| Crystal | Symmetry | Case | Functional | Result |
|---|---|---|---|---|
| YbCu6Te3S4 | I4/mmm | - | ML-r2SCAN+rVV10 | density of states at the Fermi level with spin-orbit coupling 0.66 per eV per atom |
| orthorhombic BaCu2S2(001)/cubic BaSnO3(110) stack, coincidence cell 2 | - | - | ML-r2SCAN+rVV10 | shortest nearest-neighbor distance across the interface 1.98 angstrom |
| CaNi2O3 | Immm | - | ML-r2SCAN shifted to the HSE06 gap | refractive index in the long-wavelength limit 2.07 |
| ErSbO4 | P2/c | at 300 K | ML-DFT (r2SCAN) | CV 2.57 MJ/(m³ K) |